# Neural-network predictions (not first-principles results)

crystal & space group & case & functional & remark & result \\
\hline
BaGe2O2N2 & Pbcn & N vacancy & ML-HSE06 & further charges may be stable & transition level above valence band (+1/0) 2.77 eV \\
ZnSrOSe & P63mc, No. 186 & - & ML-r2SCAN & - & electron effective mass 0.220 electron masses \\
non-crystalline (Al2O3)0.46(GeO2)0.54 & - & - & ML-HSE06 & a learned potential made the glass & predicted gap with tail states 4.85 eV \\
GeBi4Te7 & P-3m1, No. 164 & germanium–bismuth anti-site defect pair, charge: 0 & ML-r2SCAN+rVV10 & - & energy to exchange two nearby atoms 0.19 eV \\
trigonal Pr2O3 (0001)/cubic SrTe (100) & - & - & ML-r2SCAN+rVV10 with HSE06 band edges & 4f levels left out & valence offset (film less substrate) -2.15 eV \\
Zn0.0625Cd0.9375S/AlSb interface grown on Cd0.125Mg0.875Se(001) & - & - & ML-HSE06+SOC & this method failed a lab check & hole barrier from the first layer into the second -1.83 eV \\
LaVO4 (lanthanum orthovanadate) & I41/amd, No. 141 & Cr_V center & ML-HSE06 & further charges may be stable & transition level above valence band (+1/0) 2.41 eV \\
Mg6Y2Sc & P6/mmm, No. 191 & - & ML-r2SCAN & - & formation energy -0.05 eV per atom \\
I41/amd Sn(100) on Fm-3m Mg2Sn(110), fit 2 & - & - & ML-r2SCAN+rVV10 & this method failed a lab check & work of separation 0.94 J/m² \\
InSi2Bi & P2221 & - & ML-r2SCAN+rVV10 & - & formation energy 0.12 eV per atom \\
SrCuTeF & P4/nmm & Cu vacancy & ML-DD-RSH-CAM & further charges may be stable & transition level above valence band (0/-1) 0.07 eV \\
NbInNiS3 & Cmcm, No. 63 & v_S^0 center, S-rich limit & ML-r2SCAN+rVV10 & - & formation energy 2.72 eV \\
ordered Bi2Te0.5Se2.5 & C2/m, No. 12 & - & ML-r2SCAN+rVV10 & - & electron effective mass 0.184 electron masses \\
MnWO4 & P2/c & - & ML-r2SCAN & - & predicted band gap 1.88 eV \\
non-crystalline Si$_{24.1}$Y$_{9.4}$Ti$_{1.4}$O$_{65.1}$ & - & - & ML-HSE06 & a learned potential made the glass & predicted gap with tail states 5.10 eV \\
AlIn2Mg9 & P4/mmm, No. 123 & - & ML-r2SCAN & - & plasma frequency 7.48 eV \\
Sn2Y2Dy4Ge4O21 & P1, No. 1 & v_Sn^0 center, Sn-rich limit & ML-r2SCAN & - & formation energy 10.32 eV \\
AgSbO3/K0.5Ag0.5SbO3 interface grown on K0.5Ag0.5TaO3(001) & - & - & an ML model of a dielectric-dependent hybrid+SOC & this method failed a lab check & hole barrier from the first layer into the second 0.16 eV \\
BiAl7Ga7As13 & R3, No. 146 & - & ML-r2SCAN & - & predicted band gap 1.27 eV \\
a-Ni71Ti29 (at.%) & - & - & ML-r2SCAN & a learned potential made the glass; the modulus is about 15% above a fully relaxed glass's & Young's modulus 127 GPa \\
a-Ba77B23 (at.%) & - & - & ML-r2SCAN & a learned potential made the glass & density 4.38 g/cm³ \\
W2Ta3Na8Sb5O30 & P1, No. 1 & - & ML-r2SCAN & - & formation energy -2.21 eV per atom \\
MgSc2Al4InPd2 & P4/mbm & - & ML-r2SCAN & - & phonon-limited resistivity at 300 K 26.2 μΩ cm \\
non-crystalline Si0.7Al0.24Ta0.06O1.098N0.541 & - & - & ML-r2SCAN & a learned potential made the glass & formation energy -2.25 eV/atom \\